Estimates, from a fitted model

# ML-estimated enthalpy of formation [eV/at.]; ML-estimated volume per atom [Å³]; ML-estimated microhardness [GPa]; ML-estimated melting point [K]
Ca$_{4}$Si$_{3}$WO$_{13}$ = -3.19 12.90 6.5 1721
ErNaRb$_{2}$Br$_{6}$ = -2.11 34.6 0.483 991
WCeSrO$_{6}$ = -3.06 14.28 5.8 1798
GdO$_{3}$Sb = -2.67 15.51 4.64 1553
Cc MoBr$_{2}$S$_{2}$ = -0.60 26.9 1.13 620
Te$_{2}$WSe$_{7}$ = -0.15 26.7 1.15 760
P21/c AlRhO3 = -2.16 9.35 19.5 1819
Cu4Mn = 0.01 12.48 2.61 1227